Surrogate-model predictions

1. α-Al2O3 in R-3c, Cu on Al's site next to Hf on Al's site: estimated HSE06 (remark: shallow levels aren't counted) ε(+1/0) referenced to the valence band edge 1.1 eV
2. CuAu-type InGaAs2, Si_In-F_i pair, an ordered alloy: ML-estimated HSE06 energy gain upon Si_In(+1) + F_i(-1) → Si_In–F_i(0) 0.46 eV
3. bulk 2H-tungsten diselenide in #194, vanadium interstitial migration, charge state 0: surrogate r2SCAN migration barrier 1.43 eV
4. zinc-blende SiGe, complex of silver on the germanium site and a hydrogen atom at an interstitial site, an ordered alloy: ML-estimated HSE06 binding energy (positive if they attract) (between neutral defects) 1.47 eV
5. monoclinic ZrO2, La-on-Zr substitution adjacent to the Li_Zr substitutional defect: surrogate HSE06 pair binding energy (La_Zr(-1) + Li_Zr(-1) → La_Zr–Li_Zr(-2)) 0.79 eV
6. rhombohedral LaAlO3 in R-3c, complex of the La vacancy and one Sn atom in place of a host La atom at nearest-neighbour separation: ML-predicted HSE06 (remark: shallow levels aren't counted) transition level above valence band (-1/-2) 0.74 eV
7. Hf0.5Zr0.5O2 in hafnia's polar orthorhombic form, with Hf and Zr in alternate (001) planes, Lu_Zr-N_O pair: ML-HSE06 energy lowering upon pairing, Lu_Zr(-1) + N_O(+5) → Lu_Zr–N_O(+4) 0.99 eV
8. α-quartz SiO2, substitutional F on the O site immediately neighbouring S on the O sublattice: ML-predicted HSE06 binding energy of the pair in charge state +1 0.59 eV
9. ceria (CeO2) in Fm-3m, complex of Be on the Ce site and an O_i interstitial: ML-HSE06 binding energy (positive if they attract) (Be_Ce(-2) + O_i(-2) → Be_Ce–O_i(-4)) 0.28 eV
10. β-Ga2O3, N atom occupying an O site paired with an extra, interstitial Co atom: ML-predicted HSE06 Fermi-level-dependent binding energy at mid-gap 0.94 eV
11. HfO2 in Pca21, nearest-neighbour pair of an empty Hf lattice site and substitutional Ag on the Hf site: ML-predicted HSE06 (remark: shallow levels aren't counted) thermodynamic charge transition level (-1/-2) from the valence band 1.69 eV
12. crystalline InGaZnO4, with Ga and Zn ordered in rows, Ag on the Ga sublattice as a nearest neighbour of a vacant O site: surrogate HSE06 Fermi-level-dependent binding energy at the valence band's top 0.24 eV